Estimates for ideal, clean interfaces

{"formula": "film of TiSb2(101) (I4/mcm) on PtSi(011) (Pnma)", "xc": "ML-predicted r2SCAN+rVV10", "ideal work of separation [J/m2]": 1.72}
{"formula": "film of V2AlC(0001) (P6_3/mmc) on MgTiO3(0001) (R-3)", "xc": "ML-predicted r2SCAN+rVV10", "remark": "this method failed a lab check: work of separation", "ideal work of separation [J/m2]": 3.06}
{"formula": "film of V3Si(100) (Pm-3n) on Sr3BiN(100) (Pm-3m)", "xc": "ML-predicted r2SCAN+rVV10", "remark": "this method failed a lab check: work of separation", "ideal work of separation [J/m2]": 2.08}
{"formula": "Rh(111) coating on KBr(110) (rock salt type)", "xc": "ML-predicted r2SCAN+rVV10", "remark": "this method failed a lab check: a work of adhesion's change between two substrates", "ideal work of separation [J/m2]": 0.58}
{"formula": "film of Y2C(0001) (R-3m) on GaSe(0001) (P-6m2)", "xc": "ML-predicted r2SCAN+rVV10", "remark": "this method failed a lab check: work of separation", "ideal work of separation [J/m2]": 2.03}
{"formula": "film of ZrRu(110) (Pm-3m) on La2SiO5(010) (P2_1/c)", "xc": "ML-predicted r2SCAN+rVV10", "remark": "this method failed a lab check: work of separation", "ideal work of separation [J/m2]": 1.43}
{"formula": "film of PtSe2(0001) (P-3m1) on SrV2O6(001) (Pnma)", "xc": "ML-predicted r2SCAN+rVV10", "remark": "this method failed a lab check: work of separation", "ideal work of separation [J/m2]": 0.3}
{"formula": "film of Ac(111) (Fm-3m) on La2O3(0001) (P-3m1)", "xc": "ML-predicted r2SCAN+rVV10", "remark": "this method failed a lab check: work of separation", "ideal work of separation [J/m2]": 1.38}
{"formula": "film of Fe(110) (Im-3m) on SrCaSi(100) (Pnma)", "xc": "ML-predicted r2SCAN+rVV10", "remark": "this method failed a lab check: work of separation", "ideal work of separation [J/m2]": 1.22}
{"formula": "Pm-3m TiRu(110) on Fm-3m NdS(100)", "xc": "ML-predicted r2SCAN+rVV10", "ideal work of separation [J/m2]": 2.15}
{"formula": "film of YGe3(010) (Cmcm) on ZnSe(110) (F-43m)", "xc": "ML-predicted r2SCAN+rVV10", "remark": "this method failed a lab check: work of separation", "ideal work of separation [J/m2]": 1.32}
{"formula": "film of YSi2(10-10) (P6/mmm) on ZnAl2Te4(100) (I-4)", "xc": "ML-predicted r2SCAN+rVV10", "remark": "this method failed a lab check: work of separation", "ideal work of separation [J/m2]": 0.23}
{"formula": "film of TaB(111) (Cmcm) on TaN(10-10) (P-62m)", "xc": "ML-predicted r2SCAN+rVV10", "ideal work of separation [J/m2]": 4.4}
{"formula": "film of BiVO4(010) (C2/c) on CoO(100) (Fm-3m)", "xc": "ML-predicted r2SCAN+rVV10", "ideal work of separation [J/m2]": 0.91}
{"formula": "film of Co(100) (Fm-3m) on PtGe(001) (Pnma)", "xc": "ML-predicted r2SCAN+rVV10", "ideal work of separation [J/m2]": 2.97}
{"formula": "film of Ta4N5(001) (I4/m) on Ti5Si4(001) (P4_12_12)", "xc": "ML-predicted r2SCAN+rVV10", "ideal work of separation [J/m2]": 3.12}